Output of a DFT surrogate for real and hypothetical materials (not calculations):

Ag₃NiTa₂ (P6₃/mmc)
functional: ML-r2SCAN meta-GGA
minimum plasma energy ħω_p: 3.26 eV